Surrogate-model predictions

Task: estimate the surrogate HSE06 result for a manganese atom at an interstitial site paired with a manganese atom at an interstitial site in silicon.
Answer: reaction energy gain for Mn_i(0) + Mn_i(+1) → Mn_i–Mn_i(+1) 1.04 eV

Task: estimate the ML-predicted HSE06 result for Al on C's site next to Al on Si's site in 4H-SiC.
Answer: binding energy (attraction positive) for Al_C(0) + Al_Si(-1) → Al_C–Al_Si(-1) 0.22 eV